Output of a DFT surrogate for possibly hypothetical materials.

With ML-r2SCAN+rVV10, we obtain for Gd2Ni2Cl (P6_3/mmc) a shear elastic modulus of 22.1 GPa.

Calculations on Pt2Pd4AlAu (P4/mmm) with ML-r2SCAN yield a shear elastic modulus of 50 GPa.